Surrogate-model predictions

rhombohedral RbTbSe2(0001)/trigonal BiPO4(10-10) by ML-estimated r2SCAN+rVV10 => work of separation 0.4 J/m²
Pm-3m LaPb3(110) on Pmmn TaNi3(001) by ML-estimated r2SCAN+rVV10 => work of separation 2.54 J/m²
P4/mcc TaTe4(100) on Pbam Ti9Se2(010) by ML-estimated r2SCAN+rVV10 => work of separation 1.79 J/m²
cubic Nb3Pt(110)/B2 TmTl(110) by ML-estimated r2SCAN+rVV10 => work of separation 3.27 J/m²
CsCl-type TiRe(111)/trigonal SiO2(10-10) by ML-estimated r2SCAN+rVV10 (remark: this method failed a lab check: work of separation) => work of separation 3.41 J/m²
palmierite-type Sr3V2O8(0001)/trigonal ZrS2(0001) by ML-estimated r2SCAN+rVV10 => work of separation 0.31 J/m²
R-3m KErS2(0001) on Fm-3m ThO2(111) by ML-estimated r2SCAN+rVV10 => work of separation 0.25 J/m²
β-Li3Sb(111)/orthorhombic YCuS2(001) by ML-estimated r2SCAN+rVV10 => work of separation 0.77 J/m²
hexagonal YSi2(11-20)/tetragonal YPO4(100) by ML-estimated r2SCAN+rVV10 (remark: this method failed a lab check: work of separation) => work of separation 0.54 J/m²
monoclinic La2SiO5(100)/scheelite-type SrZnF4(112) by ML-estimated r2SCAN+rVV10 => work of separation 1.36 J/m²
tetragonal Sr4As2O(001)/t-HfO2(100) by ML-estimated r2SCAN+rVV10 => work of separation 0.89 J/m²
tetragonal CoPt(001)/B2 HoHg(100) by ML-estimated r2SCAN+rVV10 => work of separation 4.26 J/m²